A lithium dopant on a mercury site in wurtz-stannite Cu$_{2}$HgSiS$_{4}$ (in the growth environment that most promotes this defect) was studied in ML-r2SCAN with HSE06 band edges (remark: further charges may be stable), where its formation energy with Fermi level in mid gap equals -0.03 eV.